formula	space group	case	theory	remark	result
CsKMg2Sb2	P4mm	-	ML-r²SCAN+rVV10	-	predicted band gap 1.41 eV
HfC/c-BN (110) metal-semiconductor junction	-	-	ML-r²SCAN with HSE06 band edges	this method failed a lab check	n-type SBH 3.17 eV
Ta4Ge	C2	-	ML-DFT (r2SCAN)	-	predicted band gap 0.00 eV
Mn6Fe	C2/m	-	ML-DFT (r2SCAN)	-	bulk resistivity at room temperature 54 μΩ-cm
a-S41Sb37Zr22	-	-	ML-r²SCAN+rVV10	a learned potential made the glass	formation energy per atom -0.65 eV per atom
interface of AlPSb (87.5% Sb) with GaAsSb (81.25% Sb), (001) orientation, at the in-plane lattice constant of InP	-	-	ML-HSE06+SOC	this method failed a lab check	electron barrier from AlP0.125Sb0.875 into GaAs0.1875Sb0.8125 -0.10 eV
Li2(BF4)F	I41/amd	-	ML-hybrid DFT (HSE06)	-	high-frequency dielectric constant 1.86
SrAlIO6	P321	-	ML-r²SCAN+rVV10	-	modulus of rigidity 56 GPa
sodium tetrabromogallate (NaGaBr4)	Pnma	-	ML-r²SCAN and r²SCAN+rVV10	-	static k value 5.69
LaCuAs2	I4/mmm	(213) slab	ML-DFT (r2SCAN)	-	workfunction 3.76 eV
RaSb2Se6	Cmcm	-	ML-DFT (r2SCAN)	-	average LTC at 300 K excluding isotope scattering, from r2SCAN Boltzmann transport calculations 0.56 W m-1 K-1
CeNiB4	I4/mmm	(112) slab	ML-DFT (r2SCAN)	-	surface formation energy 1.98 J m-2